Rough figures, taken from calculations and perturbed at random

{"formula": "monoclinic HfO2", "case": "complex of W on the Hf site and Y on the Hf site (W_Hf–Y_Hf)", "xc": "approximate HSE06", "(+/0) donor level above the valence band [eV]": 3.05}